Estimates, from a fitted model

# ML-estimated elastic constant C11 [GPa]; ML-estimated thermal conductivity λ [W/(m K)]
CoAsO₄: 154, 7.2
ZrP₂Ni₂: 295, 20
CeC: 146, 11
Fe0.4Nb0.6O3Pb: 176, 1.4
Mg₃Al₂(GeO₄)₃: 273, 4.3
Y₂Dy: 74, 10
cubic In₀.₂₅Al₀.₇₅Cl (#221): 47.1, 3.1
SiNi6Cd2C2: 267, 19
Hf₀.₅₂Y₀.₄₈O₁.₉₀₉: 323, 2.2
HGdV: 152, 9
NbSi12: 199, 24
Zn₀.₀₀₂₃Cu₀.₉₉₇₇: 170, 410
Hf₃AlV₃: 190, 7.2
Ba2Y8Si7: 113, 3.0
Zn₂O: 119, 8
Rb₃B₂N₃: 56, 2.4
Ni₀.₆Au₀.₄: 235, 54
InSbO₄: 289, 30
Ti₀.₃₈Sb₀.₆₂: 169, 3.7
F-43m Al0.3In0.7Sb: 73, 5.4
NiSe₃: 104, 10
Sn₀.₇₃₆₈Ge₀.₂₄₅₆Te: 75, 1.1
Tb2ZnSn2O8: 247, 2.6
Re₀.₇₅Co₀.₂₅: 517, 31
RbAg2Br3: 25.0, 0.24
Sr₃Sm₂O₅Br₂: 138, 1.8
YGa₁.₈Al₀.₂: 171, 17
Mg3Fe2Ge3O12: 263, 5.9
HoGePd2O2: 213, 14
Rb₃Ni₄I₂Br₉: 31.4, 0.70
Hf₃Sb₄: 164, 6.2
B₂CF₂: 77, 12